Machine-learning estimates, not calculations

monoclinic HfO2 (P21/c), Nb_Hf-Ta_Hf complex; ML-estimated HSE06; complex binding energy with E_F at the conduction band's bottom -0.07 eV
zircon, ZrSiO4, S on O's site next to W on Zr's site; surrogate HSE06 (remark: shallow levels aren't counted); +4/+2 level relative to the VBM 0.84 eV
zinc-blende ZnSe (F-43m), single S atom replacing Se directly beside one W atom in place of a host Zn atom; ML-estimated HSE06 (remark: shallow levels aren't counted); thermodynamic 0/-1 level above the valence band 2.32 eV
Si2N2O (Cmc21), single N atom replacing O and one Sr atom in place of a host Si atom side by side; ML-HSE06; binding energy at E_F = the conduction band's bottom -1.69 eV
3C-SiC, Pt substituting for Si and one O atom in an interstitial position side by side; surrogate HSE06; binding energy of the -1 complex 0.76 eV
cubic BAs (F-43m), nearest-neighbour pair of the F_As substitutional defect and P substituting for As; surrogate HSE06; complex binding energy, F_As(-2) + P_As(0) → F_As–P_As(-2) 0.55 eV
wurtzite GaN (P63mc), interstitial Cu beside Mn on the Ga site; surrogate HSE06; binding energy of the neutral pair 2.65 eV
wurtzite BeO (P63mc), Ti on Be's site next to Ti on Be's site; surrogate HSE06 (remark: shallow levels aren't counted); transition level above valence band (0/-1) 8.21 eV
MgO, Lu interstitial in charge state +3, rock-salt; ML-predicted r2SCAN; diffusion barrier 3.6 eV
HfSiO4 (I41/amd), complex of the Cl-on-O substitution and a single O vacancy at nearest-neighbour separation; ML-HSE06 (remark: shallow levels aren't counted); thermodynamic +3/+1 level above the valence band 3.11 eV
zinc-blende BN, carbon at a boron site beside a barium atom occupying a boron site; estimated HSE06; binding energy (attraction positive) for Ba_B(+1) + C_B(+1) → Ba_B–C_B(+2) 0.25 eV
bulk 2H-WSe2, Ba_W substitution next to Ca at a W site; estimated HSE06 (remark: shallow levels aren't counted); -2/-3 level, VBM-referenced 1.35 eV
tetragonal SrTiO3, single La atom replacing Sr as a nearest neighbour of the Y-on-Sr substitution; surrogate HSE06; neutral complex dissociation energy -0.19 eV
zinc-blende ZnTe, Li_Zn substitutional defect adjacent to C at a site normally held by Te; ML-estimated HSE06; binding energy (positive if they attract) (between neutral defects) 0.43 eV
zinc-blende GaAs (F-43m), nearest-neighbor pair of Te in place of one As atom and Si on the Ga site; ML-predicted HSE06; binding energy (positive if they attract) (Si_Ga(+1) + Te_As(+1) + 2 e⁻ → Si_Ga–Te_As(0)) -0.25 eV
cubic Y2O3, nearest-neighbor pair of a fluorine atom at an interstitial site and a nitrogen atom occupying an oxygen site; surrogate HSE06 (remark: shallow levels aren't counted); transition level above valence band (+2/+1) 1.83 eV
zinc-blende GaP (F-43m), W_Ga-Li_i complex; estimated HSE06 (remark: shallow levels aren't counted); location of ε(+2/+1) above the valence band edge 1.05 eV
beta-Ga2O3, K interstitial next to interstitial Mn; surrogate HSE06; binding energy associated with K_i(+1) + Mn_i(+3) → K_i–Mn_i(+4) -0.89 eV
Ge-I, single Ti atom replacing Ge directly beside a single Ni interstitial; ML-predicted HSE06; complex binding energy for total charge 0 0.19 eV
beta-Si3N4, one C atom in place of a host N atom with C substituting for N as its nearest neighbour; ML-predicted HSE06 (remark: shallow levels aren't counted); 0/-1 charge-state transition energy above the VBM 2.59 eV
fluorite-type NiSi2, Pd on Si moving with a neighbouring V_Si; estimated r2SCAN; energy barrier for diffusion (excluding formation) 1.78 eV
wurtzite AlN, nearest-neighbour configuration of Ti at a site normally held by Al and Cd at a site normally held by Al; ML-predicted HSE06; binding energy of the pair in charge state 0 0.7 eV
zinc-blende InP (F-43m), Ni interstitial in the first coordination shell of Ga occupying one In site; estimated HSE06; neutral-state association energy 0.15 eV
zinc-blende CdTe (F-43m), La_Cd-Ta_Cd complex; ML-HSE06; complex binding energy with E_F at the valence band's top -0.16 eV
ZrO2 (P42/nmc), iron migration by the interstitial mechanism, tetragonal, charge 0; estimated r2SCAN; long-range migration barrier 1.49 eV
alpha-quartz SiO2 (P3221), V_O-Li_i complex; surrogate HSE06; E_B (neutral) 1.42 eV
HfZrO4 (Pc), nearest-neighbour pair of P on the O sublattice and interstitial Fe, an ordered alloy; surrogate HSE06; binding energy associated with P_O(-1) + Fe_i(0) → P_O–Fe_i(-1) 0.53 eV
diamond cubic Si (Fd-3m), Cr atom at an interstitial site beside a Co atom at an interstitial site; surrogate HSE06; binding energy (positive if they attract) (Co_i(0) + Cr_i(0) → Co_i–Cr_i(0)) 0.58 eV
titanium mononitride, N-vacancy-assisted migration of N-site vanadium; ML-estimated r²SCAN; migration barrier 3.81 eV
hexagonal La2O3, Be_La-P_La complex; estimated HSE06 (remark: shallow levels aren't counted); -3/-4 level, VBM-referenced 4.96 eV
C (Fd-3m), As on C's site next to Cd on C's site; ML-HSE06 (remark: shallow levels aren't counted); CBM-referenced depth of ε(+1/0) 3.48 eV
InGaZnO4 (P2/m), Nb on Ga's site next to Ta on Zn's site, an ordered alloy; ML-predicted HSE06 (remark: shallow levels aren't counted); ε(+5/+4) referenced to the valence band edge 2.03 eV